Approximate values: calculated results with some random noise added.

As for a complex of a substitutional F impurity at the S site and H in an interstitial position in 2H-molybdenum(IV) sulfide (P6_3/mmc, no. 194), the E_b for F_S[+1] + H_i[+1] → (F_S-H_i)[+2] (> 0 is attractive) with approximate HSE06 comes out at -0.1 eV.
For the energy required to form a vacancy for Ta migration by the vacancy mechanism in Rh (Fm-3m, fcc, on Rh's site, paired with a vacancy of Rh), the approximate r2SCAN value is 1.85 eV.
Checked the approximate HSE06 barrier to migration in the [0 1 0] direction for Br migration by the interstitial mechanism in YF3 (Pnma, orthorhombic, charge +1) and got about 1.7 eV.
The approximate HSE06 E_CBM - E(0/-1) for a complex of a substitutional Ca impurity at the Al site and a substitutional N impurity at the O site in corundum (aluminium oxide) is 5.67 eV.
The approximate r²SCAN+rVV10 result for the W_sep of hexagonal TiSe(10-10) on SiO2(001) (P4_32_12) (remark: this method failed a lab check: work of separation) is 1.83 J/m².
The approximate HSE06 result for the E(+4/+3) - E_VBM of As on Si's site next to Cl on C's site in 4H-SiC (P63mc) (remark: As_Si–Cl_C(+4) may not be converged) is about -0.3 eV.
The table lists the approximate HSE06 E_CBM - E(+2/+1) for Nb on Hf's site next to Si on Hf's site in monoclinic HfO2 (P21/c) as 5.71 eV.
Property: E(0/-1) - E_VBM; system: a complex of O at a substitutional site and O at a substitutional site in carbon (Fd-3m, no. 227); approximate HSE06 value: about 3.86 eV.
In this work, the impurity segregation energy (interface minus bulk GaAs) for Zn replacing Al or Ga at the interface of Al0.5Ga0.5As grown on GaAs(001) (1.56×10¹⁴ cm⁻²) at the approximate r2SCAN level is 0.00 eV.
Within approximate HSE06, the E_b for neutral pair from neutral constituents (> 0 is attractive) for a complex of Al at a substitutional site and the C self-interstitial in diamond (carbon) comes to about 3.06 eV.
